At the ML-r2SCAN level, Tm₃AsSe₂ [Immm] (remark: 4f levels left out) shows an estimated Eg of 0.00 eV.

According to ML-r2SCAN, NaMnCrTe₃ [P6̄c2] has a bulk modulus B of 37.0 GPa.

At the ML-r²SCAN on a learned potential's paths level, Mg interstitial migration in Mg₅Ga₂ [Ibam] (path: the easiest) shows an Em of 0.12 eV.

According to ML-r²SCAN+rVV10, CsCu₂Mn₃Te₆ [C2/m] has a G-modulus of 14.4 GPa.

At the ML-r²SCAN with HSE06 band edges level, the interface between GdSi and α-Ga₂O₃(0001) (remark: this method failed a lab check; 4f levels left out) shows an n-SBH of 0.03 eV.

According to ML-r2SCAN, Ca₂FeIrO₈ [Cmmm] has an estimated Eg of 0.00 eV.

According to ML-r²SCAN+rVV10, Rb₃Pd₂P₃ [Cmce] has an effective mass of electrons of 1.34 m₀.

At the ML-r²SCAN+rVV10 with HSE06 band edges level, 1L α-In₂Se₃ (octahedral In down) contacted by Ir(111) (remark: this method failed a lab check) shows an n-SBH of -0.28 eV.

At the ML-HSE06 level, Sn_S in IrS₂ [Pnma] (remark: further charges may be stable) shows a transition level ε(0/-) measured from the VBM of 0.38 eV.

According to ML-HSE06, S on F's site in GaYF6 [R-3] (remark: further charges may be stable) has a transition level ε(0/-) measured from the VBM of 5.70 eV.

According to ML-r2SCAN, a (100)-oriented La₃Ru₇ surface [Pnma] has a WF of 2.77 eV.

At the ML-r²SCAN+D3 level, amorphous As25Ge10Ga5Te60 (remark: a learned potential made the glass) shows an estimated Eg excluding tail states of 1.01 eV.

At the ML-r2SCAN level, the interface between Cr₃Ge and AlGaSb₂(001) shows a γ_int of 1.68 J/m^2.

At the ML-r2SCAN level, a (011)-oriented TiAu surface [Pmma] shows a surface formation energy of 1.59 J/m^2.

According to ML-r²SCAN+rVV10, rock-salt KF(100) deposited on hexagonal WSe₂(0001) (remark: this method failed a lab check) has an interface separation energy of 0.24 J/m^2.

At the ML-r²SCAN+rVV10 level, Ti₀.₈₇Pb₀.₁₃O₁.₈₇ glass (remark: a learned potential made the glass) shows a density (d) of 4.72 g cm⁻³.